# ML estimates for materials that may not exist

ML-r²SCAN+rVV10 run on Im-3m Li(100) on P41212 Ti5Si4(001) finished: contact potential = -1.06 eV
ML-r²SCAN, of the electrons alone, at long wavelengths run on ZrHf2O6 in P21/c, #14 finished: birefringence = 0.078
ML-r2SCAN run on BaPr2MnS5 in I4/mcm, at 300 K finished: median lifetime (heat carriers) = 6.7 ps
ML-r²SCAN+rVV10 run on Ni3CaSr in P3m1, #156 finished: unscreened plasma energy of free electrons = 3.36 eV